About these data: all values are estimated by a machine-learned model of the named method and are neither calculated nor measured. Some random noise has been added.

Here the Eb (neutral pair from neutral constituents, isolated defects minus complex) for a pair made of Nb replacing Ge and a Zr interstitial defect (Nb(Ge)–Zr(i)) in zinc-blende SiGe (alloy in an ordered configuration) is given by surrogate HSE06 as 1.3 eV.
Checked the surrogate HSE06 incremental interstitial binding energy for the complex formed when interstitial Ru joins a vacancy decorated with two S on adjacent substitutional sites in diamond-cubic Ge (Fd-3m) (remark: all defects neutral) and got about 2.9 eV.
The surrogate HSE06 value of the association energy for neutral pair from neutral constituents (energy released on pairing) for Na on Si's site next to interstitial Co in diamond cubic Si (Fd-3m) is about 2.5 eV.
Density functional theory with surrogate HSE06 puts the stepwise interstitial binding energy for a single In3V defect in germanium after capturing interstitial C (remark: all defects neutral) at 4.05 eV.
The entry for the vacancy-dopant cluster Mg2V in α-Ge records the surrogate HSE06 overall cluster binding energy (all species neutral, positive when more stable than the fully separated parts) as 3.05 eV.
Evaluating the binding energy (positive if they attract) (between neutral defects) for a defect pair of Se on the Si site and Ta on the Ge site (SeSi–TaGe) in zinc-blende Si₀.₅Ge₀.₅ (F-43m, No. 216, an ordered alloy) with surrogate HSE06 gives 1.72 eV.
System: a complex of substitutional Hf and W in an interstitial position (Hf_Si–W_i) in diamond cubic Si; functional: surrogate HSE06; E_b (neutral defects, positive means attraction): 1.29 eV.
Property: binding energy for neutral pair from neutral constituents (positive means attraction); system: the zinc–chromium complex (Zn(i)–Cr(Si)) in elemental silicon-I; surrogate HSE06 value: 3.36 eV.
Estimated binding energy (positive if they attract) (between neutral defects) for the Ti_i–Hf_Si complex in diamond cubic Si (surrogate HSE06): 1.1 eV.
